Surrogate-model predictions

* wurtzite BeO, Ca at a site normally held by Be paired with a single Co interstitial at nearest-neighbour distance: ML-HSE06 (remark: shallow levels aren't counted) position of the +1/0 level above the VBM 7 eV
* 2H-MoS2 [P63/mmc], 1NN complex of N occupying one S site with substitutional Zn on the Mo site: surrogate HSE06 (remark: shallow levels aren't counted) transition level above valence band (-2/-3) 1.18 eV
* zinc-blende GaAs, Ag substituting for Ga next to an extra, interstitial Ni atom: surrogate HSE06 (remark: shallow levels aren't counted) thermodynamic 0/-1 level above the valence band 0.66 eV
* MgO [Fm-3m], substitutional zirconium on the magnesium sublattice beside nickel on the magnesium site: ML-predicted HSE06 (remark: shallow levels aren't counted) ε(+2/+1) above the valence band maximum 4.3 eV
* β-Ga2O3, Mo_Ga-Si_Ga pair: estimated HSE06 (remark: shallow levels aren't counted) transition level above valence band (+2/+1) 2.81 eV
* HfZrO4 [Pc], Al_Zr-W_Hf pair, an ordered alloy: ML-predicted HSE06 (remark: shallow levels aren't counted) transition level above valence band (-1/-2) 4.86 eV
* rhombohedral perovskite LaAlO3, P_O-Ni_i complex: estimated HSE06 (remark: shallow levels aren't counted) ε(0/-1) above the valence band maximum 3.73 eV
* rutile SnO2 [P42/mnm], As_Sn substitutional defect adjacent to one C atom in place of a host O atom: ML-predicted HSE06 (remark: shallow levels aren't counted) +5/+3 ionization level above the VBM 1.35 eV
* tungstenite (WS2) [P63/mmc], La_W-Zn_W complex: ML-HSE06 (remark: shallow levels aren't counted) transition level above valence band (0/-1) 0.43 eV
* monoclinic HfO2, Cr at an interstitial site and a single Cr interstitial on neighbouring sites: estimated HSE06 (remark: shallow levels aren't counted) +2/+1 ionization level above the VBM 3.35 eV
* β-Si3N4 [P63/m], Na_Si-O_i pair: ML-predicted HSE06 (remark: shallow levels aren't counted) thermodynamic -2/-3 level above the valence band 2.72 eV
* zinc-blende ZnS, nearest-neighbour pair of the Mo_Zn substitutional defect and In on the Zn sublattice: ML-HSE06 (remark: shallow levels aren't counted) thermodynamic 0/-1 level above the valence band 3.26 eV
* wurtzite ZnO [P63mc], Ge on Zn's site next to a vacancy of O: surrogate HSE06 (remark: shallow levels aren't counted) +4/+2 level relative to the VBM 0.45 eV
* α-quartz SiO2, substitutional Sr on the Si site next to an extra F atom between lattice sites: ML-estimated HSE06 (remark: shallow levels aren't counted) ε(+2/+1) − E_V 0.28 eV
* cubic Sc2O3, Ni interstitial beside Zr at a Sc site: ML-HSE06 (remark: shallow levels aren't counted) (+2/+1) level measured from the valence band maximum 3.1 eV
* wurtzite AlN, Mn atom occupying an Al site paired with Zr at an Al site: estimated HSE06 (remark: shallow levels aren't counted) position of the +1/0 level above the VBM 1.75 eV